Within ML-HSE06 + spin-orbit coupling, Si0.5Ge0.5/Ge, coherently strained to (001)-oriented Si0.875Ge0.125 (remark: this method failed a lab check) is found to have an electron barrier from the first layer into the second of 0.21 eV.
Within ML-HSE06 + spin-orbit coupling, ZnS0.3125Te0.6875/In0.1875Ga0.8125As0.625P0.375, coherently strained to (001)-oriented GaAs (remark: this method failed a lab check) is found to have an electron barrier from the first layer into the second of -0.42 eV.
In0.5625Ga0.4375As/InP0.6875Sb0.3125 on In0.75Al0.25As(001) was studied in ML-HSE06 + spin-orbit coupling (remark: this method failed a lab check), where its electron barrier from the first layer into the second equals 0.30 eV.
Zn0.3125Cd0.6875Se/Al0.3125Ga0.6875As0.875P0.125, coherently strained to (110)-oriented Ge was studied in ML-HSE06 + spin-orbit coupling (remark: this method failed a lab check), where its electron barrier from the first layer into the second equals 0.74 eV.
Within ML-HSE06 + spin-orbit coupling, In0.125Ga0.875As0.8125P0.1875/Al0.25Ga0.75As0.375P0.625, coherently strained to (110)-oriented GaAs (remark: this method failed a lab check) is found to have an electron barrier from the first layer into the second of 0.27 eV.
In0.1875Al0.1875Ga0.625As0.5Sb0.5/In0.3125Ga0.6875As0.3125P0.6875, coherently strained to (110)-oriented InP was studied in ML-HSE06 + spin-orbit coupling (remark: this method failed a lab check), where its electron barrier from the first layer into the second equals -0.41 eV.
Within ML-HSE06 + spin-orbit coupling, Al0.3125Ga0.6875As0.5625P0.4375/Si0.75Ge0.25, coherently strained to (001)-oriented GaAs (remark: this method failed a lab check) is found to have an electron barrier from the first layer into the second of -0.61 eV.
In0.4375Ga0.5625As/Si, coherently strained to (001)-oriented AlAs0.625P0.375 was studied in ML-HSE06 + spin-orbit coupling (remark: this method failed a lab check), where its electron barrier from the first layer into the second equals -0.25 eV.